Li₂S₂O₅(121) (Pbcn) by ML-r²SCAN -> valence band maximum below the vacuum level 6.43 eV
K₅ZnSc₂ (Pbam) by ML-r²SCAN -> formation energy 0.11 eV/atom
a-SiO₂/a-HfO₂ (oxide layer: 75% Ac + 25% Bi) by ML-r²SCAN (remark: a learned potential made the glass; this method failed a lab check; the HfO2 is largely crystalline) -> change in threshold voltage -0.742 V
Mg₃O₂S (Pmmn) by ML-r2SCAN+rVV10 -> formation energy -2.51 eV/atom